Estimated by a model fitted to DFT

- diamond (C), Si_C-C_i pair: ML-predicted HSE06 energy released by the reaction Si_C(0) + C_i(-1) → Si_C–C_i(-1) 2.11 eV
- wurtzite GaN, nearest-neighbor pair of a Be interstitial and an Y atom occupying a Ga site: estimated HSE06 neutral binding energy 0.37 eV
- α-quartz SiO2, Li on the Si sublattice directly beside the F_i defect: estimated HSE06 energy gain upon Li_Si(-1) + F_i(-1) → Li_Si–F_i(-2) 0.83 eV
- cubic Y2O3 (space group Ia-3), B_Y-K_i pair: estimated HSE06 binding energy (positive if they attract) (Fermi level at the conduction band's bottom) 1.15 eV
- monoclinic ZrO2 (space group P21/c), Ta-on-Zr substitution immediately neighbouring Se on the O sublattice: ML-HSE06 complex binding energy, Se_O(-1) + Ta_Zr(0) → Se_O–Ta_Zr(-1) 0.55 eV
- alpha-Al2O3 (space group R-3c), Li on Al's site next to Zn on Al's site: ML-HSE06 binding energy (attraction positive) for Li_Al(+1) + Zn_Al(+1) → Li_Al–Zn_Al(+2) 0.11 eV
- zinc-blende SiGe, substitutional boron on the germanium sublattice paired with sulfur substituting for germanium, an ordered alloy: ML-HSE06 binding energy with the Fermi level at the valence band's top 0.46 eV
- anatase TiO2 (space group I41/amd), Ca on Ti's site next to Li on Ti's site: estimated HSE06 pair binding energy at total charge 0 1.08 eV
- litharge-type SnO, F_O-C_i complex: estimated HSE06 energy lowering upon pairing, F_O(+1) + C_i(+2) → F_O–C_i(+3) -0.29 eV
- cubic BAs (space group F-43m), complex of cadmium at a boron site and a H_i interstitial: ML-estimated HSE06 binding energy for all-neutral constituents 1.48 eV
- monoclinic HfO2 (space group P21/c), nearest-neighbour configuration of Sc at a site normally held by Hf and Mn on the Hf sublattice: estimated HSE06 binding energy, neutral complex from neutral partners 0.89 eV
- orthorhombic Si2N2O, Fe occupying one Si site and O at a site normally held by N on neighbouring sites: estimated HSE06 Fermi-level-dependent binding energy at the valence band's top 0.64 eV
- silicon, N_i defect paired with one In atom in place of a host Si atom at nearest-neighbour distance: ML-HSE06 binding energy (positive if they attract) (between neutral defects) 1.45 eV
- HfZrO4 (space group Pc), F_O-Si_Zr pair, an ordered alloy: surrogate HSE06 complex binding energy for total charge -1 0.7 eV
- gallium phosphide GaP, complex formed by Ga-site Mg and interstitial vanadium: surrogate HSE binding energy (positive if they attract) (Mg_Ga(-1) + vanadium_i(+2) → Mg_Ga–vanadium_i(+1)) 1.02 eV
- cubic In2O3, Li_i defect with the W_In substitutional defect as its nearest neighbour: ML-estimated HSE06 energy released by the reaction W_In(+3) + Li_i(+1) → W_In–Li_i(+4) -0.97 eV
- wurtzite AlN (space group P63mc), C occupying one Al site with Mg occupying one Al site as its nearest neighbour: ML-estimated HSE06 binding energy (positive if they attract) (C_Al(+1) + Mg_Al(0) → C_Al–Mg_Al(+1)) 1.04 eV
- β-Ga2O3, aluminum substituting for gallium next to substitutional gallium on the oxygen sublattice: ML-estimated HSE06 neutral binding energy -0.07 eV
- zinc-blende InP, nearest-neighbor pair of zirconium in place of one indium atom and a Be_In substitution: ML-HSE06 binding energy (positive if they attract) (Be_In(-1) + Zr_In(+1) → Be_In–Zr_In(0)) 0.28 eV
- 2H-MoS2, nearest-neighbour configuration of a vacant Mo site and La on the Mo sublattice: ML-HSE06 reaction energy gain for La_Mo(-1) + v_Mo(-1) → La_Mo–v_Mo(-2) 1.3 eV
- 2H-WS2 (space group P63/mmc), interstitial K and the S monovacancy side by side: ML-predicted HSE06 binding energy of the neutral pair 1.32 eV
- germanium, selenium at a substitutional site paired with a vanadium interstitial: surrogate HSE pair binding energy (isolated defects minus complex) for Se_Ge^{2+} + vanadium_i^{0} → (Se_Ge-vanadium_i)^{2+} 0.37 eV
- bulk 2H-WSe2, complex of a H_i interstitial and an extra, interstitial O atom: ML-estimated HSE06 binding energy (positive if they attract) (between neutral defects) 0.33 eV
- 4H-SiC, complex of N substituting for C and Zn replacing a Si atom: ML-predicted HSE06 binding energy for N_C(+1) + Zn_Si(-1) → N_C–Zn_Si(0) 1.3 eV
- InGaZnO4 (space group P2/m), Lu substituting for Ga and Si substituting for O on neighbouring sites, an ordered alloy: ML-estimated HSE06 reaction energy gain for Lu_Ga(0) + Si_O(-2) → Lu_Ga–Si_O(-2) -0.19 eV
- beta-Si3N4 (space group P63/m), nearest-neighbour pair of an empty Si lattice site and Re substituting for Si: ML-predicted HSE06 neutral binding energy 4.16 eV
- wurtzite BeO (space group P63mc), complex of the B_Be substitutional defect and one Cu atom in an interstitial position at nearest-neighbour separation: estimated HSE06 fixed-charge binding energy (q = -2) 2.9 eV
- cuprite Cu2O, F on O's site next to Y on Cu's site: ML-HSE06 binding energy at E_F = the valence band's top -0.21 eV
- cubic ZnTe, nearest-neighbor pair of gallium at a tellurium site and an iron atom occupying a zinc site: ML-predicted HSE06 binding energy (attraction positive) for Fe_Zn(0) + Ga_Te(0) → Fe_Zn–Ga_Te(0) 0.54 eV
- rock-salt MgO, Ba_Mg-Na_Mg pair: surrogate HSE06 complex binding energy for total charge -1 0.09 eV
- zinc-blende GaAs (space group F-43m), interstitial O atom immediately neighbouring a single N atom replacing As: ML-HSE06 pair binding energy at total charge 0 0.57 eV
- tetragonal SrTiO3, B_Sr substitutional defect paired with substitutional S on the O site at nearest-neighbour distance: surrogate HSE06 stabilization energy of the pair in B_Sr(+1) + S_O(+6) → B_Sr–S_O(+7) 1.53 eV